{"formula": "hexagonal Zr(0001)/hexagonal MnTe(10-10) stack", "xc": "ML-r²SCAN+rVV10", "remark": "this method failed a lab check", "work of separation [J/m²]": 2.06}
{"formula": "Ag5FSe2", "sg": "Cm", "xc": "ML-r²SCAN", "shear modulus [GPa]": 10.7}
{"formula": "a-HfTeTiOx (Hf:Te:Ti = 54:30:16)", "xc": "ML-r²SCAN+rVV10", "remark": "a learned potential made the glass", "Young's modulus [GPa]": 96}
{"formula": "tetragonal In(101)/hexagonal Hf2S(0001) stack", "xc": "ML-r²SCAN+rVV10", "remark": "this method failed a lab check", "work of separation [J/m²]": 2.87}
{"formula": "CuS4SbTl2", "sg": "I-4", "xc": "ML-r²SCAN", "shear modulus [GPa]": 10.5}
{"formula": "BiBr6InSn", "sg": "P-31c", "xc": "ML-HSE", "estimated band gap [eV]": 2.10}
{"formula": "β-Ga2O3(001)–SnP3 interface", "xc": "ML-r²SCAN with HSE06 band edges", "remark": "this method failed a lab check", "electron barrier [eV]": 0.62}
{"formula": "InGaP2", "sg": "P-4m2", "case": "Nd on In's site", "xc": "an ML model of the study of a defect (r²SCAN, against HSE06's band edges)", "remark": "further charges may be stable", "defect's formation energy in mid-gap, under the growth that favours it [eV]": 2.19}
{"formula": "RuAl(110) on Pd2Si(11−21) (Fe2P structure)", "xc": "ML-r²SCAN+rVV10", "remark": "this method failed a lab check", "work of separation [J/m²]": 3.56}
{"formula": "Al7Y6", "sg": "R-3m", "xc": "ML-r²SCAN", "phonon-limited resistivity at 300 K [μΩ cm]": 55}
{"formula": "ML phosphorene/Fe(110)", "xc": "ML-r²SCAN+rVV10 with HSE06 band edges", "remark": "this method failed a lab check", "electron barrier [eV]": 0.60}
{"formula": "nickelphosphide (Ni3P)", "case": "neutral nickel vacancy, Ni-rich chemical potentials", "xc": "ML-r²SCAN", "formation energy [eV]": 0.64}
{"formula": "CaO6Y2Zr", "sg": "R3", "case": "substitutional lithium impurity at the calcium site", "xc": "ML-DD-RSH-CAM", "remark": "further charges may be stable", "transition level above valence band (+1/0) [eV]": 1.74}
{"formula": "LaFeNiAl5", "sg": "I4mm", "xc": "ML-r²SCAN", "formation energy [eV/atom]": -0.43}
{"formula": "amorphous Mg60S40 oxynitride with 39% N", "xc": "an ML model of a learned potential", "density [g/cm³]": 3.23}
{"formula": "LaMoO6Sb", "sg": "P1", "xc": "ML-r²SCAN", "mean electron effective mass [m_e]": 4.8}
{"formula": "IOSc", "sg": "C2/m", "xc": "ML-r²SCAN+rVV10", "mean electron effective mass [m_e]": 2.09}
{"formula": "Ta(110)/Nb2O5(111) interface", "xc": "ML-r²SCAN+rVV10", "remark": "this method failed a lab check", "work of separation [J/m²]": 2.87}
{"formula": "RuTc2", "sg": "Fd-3m", "xc": "ML-r²SCAN", "plasma frequency [eV]": 6.01}
{"formula": "bilayer PdPS", "xc": "ML-r²SCAN+rVV10", "remark": "this method failed a lab check", "work of separation [J/m²]": 0.440}
{"formula": "ordered MgSe0.8S0.2", "sg": "Immm", "case": "substitutional phosphorus impurity at the sulfur site, at the chemical potential limit most favorable to the defect", "xc": "ML-r²SCAN with HSE06 band edges", "remark": "further charges may be stable", "formation energy with Fermi level in mid gap [eV]": 0.34}
{"formula": "a-Ta0.63Ge0.37Ox", "xc": "an ML model of a learned potential", "density [g/cm³]": 5.39}
{"formula": "a-P0.77Hf0.23Ox", "xc": "ML-r²SCAN+rVV10", "remark": "a learned potential made the glass", "formation energy [eV/atom]": -2.63}
{"formula": "C4H6CuN8", "sg": "P-1", "xc": "ML-r²SCAN+rVV10", "formation energy [eV/atom]": 0.14}